Learned estimates of DFT results for possibly hypothetical materials (not calculations)

## Bi6O16P2Si (C2, #5), Si_Bi center
ML-DD-RSH-CAM results
remark: further charges may be stable
charge-state transition level (0/−) referenced to the VBM: 4.38 eV

## C2CsO6Sm (C2/c, #15), N_O center
ML-HSE06 results
remark: further charges may be stable; 4f levels left out
charge-state transition level (0/−) referenced to the VBM: 2.72 eV

## Ag2GeS3 (Cmc21, #36), Pd_Ge center
ML-r²SCAN with HSE06 band edges results
remark: further charges may be stable
charge-state transition level (0/−) referenced to the VBM: 0.92 eV

## CsCu2NbSe4 (Ama2, #40), V_Cs center
ML-r²SCAN+rVV10 with HSE06 band edges results
remark: further charges may be stable
charge-state transition level (0/−) referenced to the VBM: 0.23 eV

## roterbärite (BiCuPdSe3), Pd_Bi center
ML-HSE06 results
remark: further charges may be stable
charge-state transition level (0/−) referenced to the VBM: 0.43 eV

## YAB (R32, #155), Be_B center
ML-HSE06 results
remark: further charges may be stable
charge-state transition level (0/−) referenced to the VBM: 1.04 eV

## Zn2AlO2N (Cmc21), Ti on N's site
ML-HSE06 results
remark: further charges may be stable
charge-state transition level (0/−) referenced to the VBM: 3.16 eV

## LiNdS2 (R-3m, #166), S_Li center
ML-HSE06 results
remark: further charges may be stable; 4f levels left out
charge-state transition level (0/−) referenced to the VBM: 1.25 eV

## Dy2Se4Zn (Pnma, #62), Zn_Se center
ML-r²SCAN with HSE06 band edges results
remark: further charges may be stable; 4f levels left out
charge-state transition level (0/−) referenced to the VBM: 2.55 eV

## ordered Cd0.25Zn0.75Se (P-43m, #215), Li_Zn center
ML-HSE06 results
remark: further charges may be stable
charge-state transition level (0/−) referenced to the VBM: 0.08 eV

## yttrium oxide (C2/m, #12), Ga_Y center
ML-r²SCAN with HSE06 band edges results
remark: further charges may be stable
charge-state transition level (0/−) referenced to the VBM: 4.61 eV

## ordered MgTe0.5Se0.5 (Cm, #8), V_Se center
ML-r²SCAN+rVV10 with HSE06 band edges results
remark: further charges may be stable
charge-state transition level (0/−) referenced to the VBM: 2.85 eV